Machine-learned estimates follow: all values approximate what the named method would give, and none is a calculation or measurement. Some random noise has been added.

Modelling the complex formed by Ga-site Pt and Ga-site Pt (Pt_Ga–Pt_Ga) in beta-Ga₂O₃ with ML-predicted DFT-HSE06, one finds that the binding energy (positive if they attract) (between neutral defects) is -0.2 eV.
Applied to TiN(001)/NaCl(001) with 0.39 ML of S between film and substrate (remark: not checked against measurements), ML-predicted DFT-r2SCAN gives the work of separation (relaxed separated slabs minus the joined interface, per unit area, with the impurity on its preferred side) as about 0.2 J/m².
As for C on Al's site next to interstitial S in wurtzite AlN (P63mc), the binding energy E$_{b}$ for neutral pair from neutral constituents (energy cost of separating the pair) with ML-predicted DFT-HSE06 comes out at 5.50 eV.
The ML-predicted DFT-HSE06 number for the E$_{bind}$ for neutral defects (energy released on pairing) of a scandium–lithium defect pair (Sc$_{\mathrm{Sn}}$–Li$_{\mathrm{i}}$) in rutile SnO$_{2}$ (P4$_{2}$/mnm) is 3.0 eV.
Within ML-predicted r2SCAN+rVV10, the film-substrate work of separation (including relaxation, with the impurity remaining on the surface where it is more stable) for MoB(112) covered first with 5.2e14 atoms/cm² of F and then with TiN(001) (remark: this method has passed no lab check, and failed one on pairs that react) comes to 0.9 J/m².
As for Zr at an interstitial site at the buried interface of HfSi2-covered Ge(001) (remark: an idealized interface), the solute segregation energy (energy with the dopant at its preferred interface site less that with it in the semiconductor) with ML-predicted DFT-r2SCAN comes out at -3.23 eV.
Using ML-predicted DFT-HSE06, we find that the pairing energy for neutral pair from neutral constituents (positive if bound) for La on Ge's site next to Pt on Ge's site in zinc-blende SiGe (F-43m, an ordered alloy) is 1.2 eV.
Based on ML-predicted r2SCAN+rVV10, the separation energy per unit area (after relaxation, impurity kept on the side that minimizes the energy) for the Nb(110)/NbO(110) interface after the addition of 0.23 ML of C (remark: this method has passed no lab check, and failed one on pairs that react) is estimated at 3.5 J/m².
Applied to Sn(100) on β-gallia-type Ga2O3(100) with 4.9e14 C atoms per square centimetre between them (remark: this method failed a lab check: a work of adhesion's change between two substrates), ML-predicted r2SCAN+rVV10 gives the impurity-modified work of separation as 0.40 J/m².
